Surrogate-model predictions

* monoclinic HfO2, oxygen-vacancy-assisted migration of oxygen-site nitrogen, singly positive: ML-predicted HSE06 hybrid DFT migration barrier 2.3 eV